# Estimates from a network trained on simulations for materials that may not exist

[ML-r2SCAN+rVV10 with HSE06 band edges] cubic BaO(100)/cubic Rb2PbCl6(111) heterojunction: valence offset (film less substrate) = 1.45 eV
[ML-r2SCAN+rVV10 with HSE06 band edges] Cmcm Ta3N5(001) on P-43m Cu3TaSe4(110): valence offset (film less substrate) = -0.43 eV
[ML-r2SCAN+rVV10 with HSE06 band edges] tetragonal AlInAs2(100) [zincblende (110)]/cubic SiGe(110) heterojunction: valence offset (film less substrate) = -0.63 eV
[ML-r2SCAN+rVV10 with HSE06 band edges] orthorhombic CsO(010)/tetragonal SnO2(101) heterojunction: valence offset (film less substrate) = 2.51 eV
[ML-r2SCAN+rVV10 with HSE06 band edges] cubic CaO(100)/cubic K2Se(110) heterojunction, lattice match 2: valence offset (film less substrate) = -0.71 eV
[ML-r2SCAN+rVV10 with HSE06 band edges] α-Mg3Sb2(0001)/rhombohedral Tl2O(0001) heterojunction: valence offset (film less substrate) = 1.26 eV
[ML-r2SCAN+rVV10 with HSE06 band edges] tetragonal CsN3(110)/tetragonal BaTiO3(110) heterojunction: valence offset (film less substrate) = 0.51 eV
[ML-r2SCAN+rVV10 with HSE06 band edges] rhombohedral B6P(0001)/InSe(0001) (P-6m2) heterojunction: valence offset (film less substrate) = -1.62 eV
[ML-r2SCAN+rVV10 with HSE06 band edges] tetragonal PbTiO3(100)/tetragonal AgAlS2(110) heterojunction: valence offset (film less substrate) = -0.98 eV
[ML-r2SCAN+rVV10 with HSE06 band edges] tetragonal BaHfN2(001)/M'-GdTaO4(001) heterojunction (remark: 4f levels left out): valence offset (film less substrate) = 4.38 eV
[ML-r2SCAN+rVV10 with HSE06 band edges] perovskite NdScO3(001)/zinc-blende AlSb(110) heterojunction, lattice match 2 (remark: 4f levels left out): valence offset (film less substrate) = -3.19 eV
[ML-r2SCAN+rVV10 with HSE06 band edges] F-43m CuCl(110) on Pnma LaYO3(110): valence offset (film less substrate) = 1.72 eV